crystal	space group	functional	result
RhAg5Sc	C2/c	ML-r²SCAN	D(EF) 0.362 per eV per atom
ZrSiSn2Te3	Immm	ML-r²SCAN	interband part of Im ε(ω) at a photon energy of 3 eV 18.0